# Output of a DFT surrogate for known or invented materials (not calculations)

ML-r²SCAN run on Mn3Mg/amorphous hafnium silicate stack (remark: a learned potential made the glass) finished: unrelaxed interfacial separation energy per unit area = 1.38 J/m²
ML-r²SCAN run on crystalline TiMnN2/amorphous alumina stack (remark: a learned potential made the glass) finished: unrelaxed interfacial separation energy per unit area = 1.29 J/m²
ML-r²SCAN run on crystalline Ta3V/amorphous alumina stack, with 4.5 interfacial O atoms per nm² (remark: a learned potential made the glass) finished: unrelaxed interfacial separation energy per unit area = 2.25 J/m²
ML-r²SCAN run on crystalline NbRu/amorphous hafnium oxide stack (remark: a learned potential made the glass) finished: unrelaxed interfacial separation energy per unit area = 3.18 J/m²
ML-r²SCAN run on largely disordered Pb3Al on amorphous HfO2 (remark: a learned potential made the glass) finished: unrelaxed interfacial separation energy per unit area = 0.89 J/m²
ML-r²SCAN run on CoIn/amorphous hafnium silicate stack (remark: a learned potential made the glass) finished: unrelaxed interfacial separation energy per unit area = 0.24 J/m²
ML-r²SCAN run on Ta3Fe/amorphous hafnium oxide stack (remark: a learned potential made the glass) finished: unrelaxed interfacial separation energy per unit area = 3.40 J/m²
ML-r²SCAN run on largely disordered RuTl on amorphous HfO2 (remark: a learned potential made the glass) finished: unrelaxed interfacial separation energy per unit area = 0.64 J/m²
ML-r²SCAN run on largely disordered HfAu/amorphous hafnium silicate stack (remark: a learned potential made the glass) finished: unrelaxed interfacial separation energy per unit area = 2.66 J/m²
ML-r²SCAN run on Al3Hf on amorphous ZrO2 with 4.5 O/nm² between them (remark: a learned potential made the glass) finished: unrelaxed interfacial separation energy per unit area = 3.17 J/m²
ML-r²SCAN run on largely disordered magnesium/amorphous alumina stack (remark: a learned potential made the glass) finished: unrelaxed interfacial separation energy per unit area = 1.93 J/m²
ML-r²SCAN run on largely disordered Hf3Si/amorphous alumina stack, with 2 interfacial O atoms per nm² (remark: a learned potential made the glass) finished: unrelaxed interfacial separation energy per unit area = 3.42 J/m²
ML-r²SCAN run on V3Sn/amorphous alumina stack (remark: a learned potential made the glass) finished: unrelaxed interfacial separation energy per unit area = 0.81 J/m²
ML-r²SCAN run on RuNi on amorphous SiO2 (remark: a learned potential made the glass) finished: unrelaxed interfacial separation energy per unit area = 0.75 J/m²
ML-r²SCAN run on IrSc/amorphous zirconia stack (remark: a learned potential made the glass) finished: unrelaxed interfacial separation energy per unit area = 3.91 J/m²
ML-r²SCAN run on crystalline IrZrN2/amorphous alumina stack, with 2 interfacial O atoms per nm² (remark: a learned potential made the glass) finished: unrelaxed interfacial separation energy per unit area = 2.91 J/m²
ML-r²SCAN run on largely disordered TaZr on amorphous HfO2 with 4.5 O/nm² between them (remark: a learned potential made the glass) finished: unrelaxed interfacial separation energy per unit area = 3.47 J/m²
ML-r²SCAN run on Cr3Pd/amorphous silica stack (remark: a learned potential made the glass) finished: unrelaxed interfacial separation energy per unit area = 0.81 J/m²
ML-r²SCAN run on Sc3Zn/amorphous zirconia stack (remark: a learned potential made the glass) finished: unrelaxed interfacial separation energy per unit area = 4.66 J/m²
ML-r²SCAN run on crystalline Nb3AlN4/amorphous hafnium oxide stack, with 2 interfacial O atoms per nm² (remark: a learned potential made the glass) finished: unrelaxed interfacial separation energy per unit area = 3.98 J/m²
ML-r²SCAN run on LaPt/amorphous silica stack (remark: a learned potential made the glass) finished: unrelaxed interfacial separation energy per unit area = 1.87 J/m²
ML-r²SCAN run on Ca3Ga on amorphous SiO2 (remark: a learned potential made the glass) finished: unrelaxed interfacial separation energy per unit area = 2.88 J/m²
ML-r²SCAN run on Mn3In on amorphous SiO2 (remark: a learned potential made the glass) finished: unrelaxed interfacial separation energy per unit area = 0.14 J/m²
ML-r²SCAN run on Zr3Co/amorphous hafnium oxide stack, with 4.5 interfacial O atoms per nm² (remark: a learned potential made the glass) finished: unrelaxed interfacial separation energy per unit area = 3.60 J/m²